Estimates, from a fitted model

Table. ML-estimated bandgap [eV].
CuMnPb2O6 = 1.1
LiNdS2 = 3.0
orthorhombic CuRh0.98Cr0.02SnS4 (Imma, no. 74) = 0.9
F6MgSi = 11.5
Cd2Cs0.15N0.85F = 2.2
Ag0.03Cu12.97Sn3MoS16 = 1.2
K2Mg0.4Co0.6Se2O6 = 3.6
GeSbP2O6 = 3.6
Na4Li5Cl9 = 8.5
CdMn0.06Zn0.94Si2As4 = 1.7
K2In3RbSe6 = 2.5
GeSe0.24S0.76 = 1.5
GaNiSeO = 1.1
Li0.6Zn0.5Ge1.5Ga0.4N3 (Cmc21) = 3.4
Li7VSe5I = 1.8
CoC2(ON)2 = 3.9
LuNb(MnO3)2 = 2.4
ZrSe0.1S1.9 = 1.7
MnS6O13 = 3.6
Ga0.44Sb1.56S0.006 = 0.45
Xe0.8Ag0.2 = 6.3
Zn0.6Hg0.5Se0.4S0.5 = 1.3
Zn2TeSe = 2.2
Ga1.99Ge0.01Se3 = 2.2
TaAgTeO6 = 3.0
Mn2AsBi0.08Sb0.92S5 = 1.6
Ag2MgZn3Ga2S8 = 2.9
Tl2TeS6 = 1.8
Cs2Hg6S6.2O0.8 = 1.6
B0.9C0.1N = 5.5
Ba3Mn6BP7 = 0.8
Na0.85Li0.15CaCO3F = 6.8